Properties predicted by machine learning for known or invented materials (not calculations)

Calculations on LaTh3Si2Ge6 (space group I41/amd, no. 141) with ML-r²SCAN yield an imaginary dielectric function ε_2 (interband only) at 3 eV of 15.4. With ML-r²SCAN, we obtain for MgPt2Pd (space group P4/mmm) an imaginary dielectric function ε_2 (interband only) at 3 eV of 11.3. With ML-r²SCAN, we obtain for Ta3TiFe13Rh5 (space group Pnma, no. 62) an imaginary dielectric function ε_2 (interband only) at 3 eV of 20.0. Calculations on Mn4SbTe4 (space group I-4, no. 82) with ML-r²SCAN yield an imaginary dielectric function ε_2 (interband only) at 3 eV of 7.25. Calculations on Ge2Ir10Ru (space group P-3, no. 147) with ML-r²SCAN yield an imaginary dielectric function ε_2 (interband only) at 3 eV of 22.5. Calculations on BaLa2Ni (space group R3m) with ML-r²SCAN yield an imaginary dielectric function ε_2 (interband only) at 3 eV of 8.4. Calculations on Sr2Sc3In7Ni3Pd2 (space group I-42m, no. 121) with ML-r²SCAN yield an imaginary dielectric function ε_2 (interband only) at 3 eV of 12.1. With ML-r²SCAN, we obtain for Ba2Sr15MgAg3 (space group P3m1, no. 156) an imaginary dielectric function ε_2 (interband only) at 3 eV of 2.43.